Surrogate-model predictions

Task: estimate the ML-HSE06 result for the complex formed by Ti incorporated on the Hf sublattice and vanadium at an interstitial site in monoclinic HfO2.
Answer: binding energy Eb (Ti_Hf[+] + vanadium_i[3+] ⇌ (Ti_Hf–vanadium_i)[4+], positive if bound) 0.2 eV